Estimates, from a fitted model

# ML-estimated fundamental gap [eV]; ML-estimated static relative permittivity; ML-estimated volume per atom [Å³]
Ge0.03Pb0.98Se0.97S0.02 = 0.24, 270, 28.5
Ge<sub>0.48</sub>Mg<sub>0.52</sub>Se = 1.61, 22, 22.5
C<sub>0.94</sub>Se<sub>0.06</sub> = 2.13, 5.6, 9.93
Sr<sub>3</sub>F<sub>3</sub>BiSe<sub>3</sub> = 1.44, 22, 22.8
GaAs<sub>0.96</sub>Sb<sub>0.04</sub> = 1.26, 13, 22.9
GdCsTe<sub>2</sub> = 2.34, 12, 39.6
Ag<sub>3</sub>TaLiTe<sub>4</sub> = 1.77, 7.8, 29.2
K<sub>2</sub>Zn<sub>3</sub>Ge<sub>2</sub>S<sub>8</sub> = 3.23, 8, 23.9
BO<sub>5</sub>SiY = 7.32, 9, 10.48
CsInO2 = 3.49, 11, 19.82
Zn<sub>0.7</sub>Hg<sub>0.3</sub>Se = 1.34, 12, 24.1
ReYClO<sub>4</sub> = 2.35, 9, 16.97
Ca<sub>3</sub>Ru<sub>0.8</sub>Pt<sub>1.2</sub>O<sub>7</sub> = 1.20, 14, 12.11
PS<sub>0.5</sub>Se<sub>0.5</sub>I = 2.04, 10, 29.9
NbLa<sub>2</sub>AgO<sub>6</sub> = 3.09, 31, 14.31
Na2EuSiS4 = 2.62, 10, 22.9